# Surrogate-model predictions for known or invented materials

[ML-HSE] Ga4 O8 Ti1 (C2/m), substitutional Si on the Ga site (Si_Ga) (remark: further charges may be stable): (+1/0) level relative to the valence band maximum = 3.67 eV
[ML-r2SCAN with HSE06 band edges] O2 Sn1 (P4_2/mnm), substitutional Nb on the Sn site (Nb_Sn) (remark: further charges may be stable): (+1/0) level relative to the valence band maximum = 2.71 eV
[ML-r2SCAN with HSE06 band edges] Mg1 O5 Ti1 Zr1 (C2/c), Ti vacancy (V_Ti) (remark: further charges may be stable): (+1/0) level relative to the valence band maximum = 1.70 eV
[ML-HSE] CdZnO2 (Pmc21), interstitial Cd (remark: further charges may be stable): (+1/0) level relative to the valence band maximum = 1.56 eV
[ML-DD-RSH-CAM] Mg1 Te1 (P6_3/mmc), substitutional I on the Te site (I_Te) (remark: further charges may be stable): (+1/0) level relative to the valence band maximum = 1.68 eV
[ML-HSE] TmMoO4F (C2/m), interstitial H (remark: further charges may be stable; 4f levels left out): (+1/0) level relative to the valence band maximum = 3.85 eV
[ML-HSE] Cu1 Nb3 O8 (P2_1/c), substitutional W on the Nb site (W_Nb) (remark: further charges may be stable): (+1/0) level relative to the valence band maximum = 1.26 eV
[ML-HSE] Ca2 Ga1 In1 S5 (Cmc2_1), substitutional Ag on the In site (Ag_In) (remark: further charges may be stable): (+1/0) level relative to the valence band maximum = 0.34 eV
[ML-HSE] ordered Hg0.75Zn0.25S (P-43m), Hg self-interstitial (Hg_i) (remark: further charges may be stable): (+1/0) level relative to the valence band maximum = 1.06 eV
[ML-r2SCAN+rVV10 with HSE06 band edges] LiAlSiS4 (C2221), S on Li's site (remark: further charges may be stable): (+1/0) level relative to the valence band maximum = 1.31 eV
[ML-r2SCAN with HSE06 band edges] Ir2S3 (Pbcn), interstitial Mg (remark: further charges may be stable): (+1/0) level relative to the valence band maximum = 1.59 eV
[ML-HSE] CaScCH (P6_3mc), C vacancy (V_C) (remark: further charges may be stable): (+1/0) level relative to the valence band maximum = 1.46 eV
[ML-HSE] CdZn2Te3 (Imm2), F on Te's site (remark: further charges may be stable): (+1/0) level relative to the valence band maximum = 1.37 eV
[ML-HSE] ZrRhSb (F-43m), Sr on Sb's site (remark: further charges may be stable): (+1/0) level relative to the valence band maximum = 0.07 eV
[ML-r2SCAN+rVV10 with HSE06 band edges] As1 In1 Se8 Si2 (P1), As antisite on the In site (As_In) (remark: further charges may be stable): (+1/0) level relative to the valence band maximum = 0.42 eV
[ML-HSE] Bi1 Nb1 O4 (Pbcn), O antisite on the Bi site (O_Bi) (remark: further charges may be stable): (+1/0) level relative to the valence band maximum = 1.04 eV
[ML-r2SCAN+rVV10 with HSE06 band edges] P6 Sb4 Se18 (P2_1/c), substitutional I on the Se site (I_Se) (remark: further charges may be stable): (+1/0) level relative to the valence band maximum = 1.37 eV
[ML-r2SCAN with HSE06 band edges] Bi1 Hf16 O44 Ti5 (P1), O vacancy (V_O) (remark: further charges may be stable): (+1/0) level relative to the valence band maximum = 1.49 eV
[ML-r2SCAN+rVV10 with HSE06 band edges] chalcopyrite AgInTe2, In self-interstitial (In_i) (remark: further charges may be stable): (+1/0) level relative to the valence band maximum = 0.96 eV
[ML-HSE] ordered Ba0.5Sr0.5ZnOSe (P3m1), substitutional N on the O site (N_O) (remark: further charges may be stable): (+1/0) level relative to the valence band maximum = 0.49 eV
[ML-DD-RSH-CAM] Al1 Cd1 Cu1 Te3 (Cm), substitutional Mg on the Cu site (Mg_Cu) (remark: further charges may be stable): (+1/0) level relative to the valence band maximum = 1.83 eV
[ML-DD-RSH-CAM] Mg1 O5 Sr1 U1 (P2_1/c), O self-interstitial (O_i) (remark: further charges may be stable): (+1/0) level relative to the valence band maximum = 1.99 eV
[ML-r2SCAN with HSE06 band edges] ordered GaP0.125As0.875 (F-43m), As vacancy (V_As) (remark: further charges may be stable): (+1/0) level relative to the valence band maximum = 0.87 eV
[ML-DD-RSH-CAM] ordered In1.5Ga0.5S3 (Cmc2_1), S vacancy (V_S) (remark: further charges may be stable): (+1/0) level relative to the valence band maximum = 2.26 eV
[ML-HSE] Si3(BO3)4 (I-43d), Si vacancy (remark: further charges may be stable): (+1/0) level relative to the valence band maximum = 2.24 eV
[ML-HSE] C1 Cu1 Li1 O3 (P2_1/c), substitutional Zn on the Cu site (Zn_Cu) (remark: further charges may be stable): (+1/0) level relative to the valence band maximum = 1.64 eV
[ML-r2SCAN+rVV10 with HSE06 band edges] S1 Se1 Si1 (P2_1/c), substitutional Fe on the Si site (Fe_Si) (remark: further charges may be stable): (+1/0) level relative to the valence band maximum = 0.37 eV
[ML-HSE] C13H13FO4 (P2_1), substitutional Te on the F site (Te_F) (remark: further charges may be stable): (+1/0) level relative to the valence band maximum = 1.26 eV
[ML-HSE] Ca1 Se3 Sn1 (Pnma), substitutional La on the Ca site (La_Ca) (remark: further charges may be stable): (+1/0) level relative to the valence band maximum = 0.89 eV
[ML-r2SCAN+rVV10 with HSE06 band edges] Ce6CrFeSi2Ag2S17 (P63), S on Si's site (remark: further charges may be stable): (+1/0) level relative to the valence band maximum = 0.63 eV
[ML-HSE] SiS2 (R3m), Si on S's site (remark: further charges may be stable): (+1/0) level relative to the valence band maximum = 1.28 eV
[ML-r2SCAN+rVV10 with HSE06 band edges] Mg4Te3Se (P3), Se on Mg's site (remark: further charges may be stable): (+1/0) level relative to the valence band maximum = 0.71 eV